Estimates, from a fitted model

For each compound: ML-estimated bandgap [electron volts]; ML-estimated bulk modulus B [GPa]; ML-estimated characteristic Debye temperature [K]
Rb2AgYI6 | 3.19, 15, 115
NaSr2ZrSi2O8F | 5.95, 90, 484
lutetium indium silver selenide Lu3In4Ag3Se12 | 1.49, 47, 176
Al10C8SN4 | 2.38, 170, 793
monoclinic GdH2AsO5 [P21] | 5.46, 78, 374
Sr3GeSe5 | 2.24, 37, 222
ErCu2IO4 | 1.60, 100, 296
thulium niobium tantalum oxide TmNb0.8Ta0.2O4 | 4.66, 170, 426
K3Nb2AsS11 | 2.06, 20, 223
CaC0.4Ge1.6S2O6F6 | 6.95, 14, 255
monoclinic zirconium titanium sulfide Zr0.49Ti0.51S3 [P21/m] | 1.39, 47, 319
WO2.6F0.4 | 3.41, 120, 352
thallium iron selenide TlFe5Se8 | 0.54, 38, 217
hexagonal gallium indium selenide Ga1.3In0.7Se3 [P61] | 2.26, 38, 218
Li6Ge2O7 | 5.87, 72, 594
CsZn2BCl2O3 | 6.34, 26, 218
NaYTe3O8 | 3.83, 40, 276
rubidium erbium telluride RbErTe2 | 2.41, 30, 175
cesium rubidium europium sulfide Cs0.02Rb0.98EuS2 | 1.96, 40, 216
Ca5Ge2N6 | 2.84, 100, 479
BaLaInS4 | 2.84, 47, 243
BiGeSmO6 | 2.98, 140, 397
Ce8As2S15 | 2.11, 63, 280
Cd3.68Hg0.32GeS6Co0.005 | 2.43, 46, 219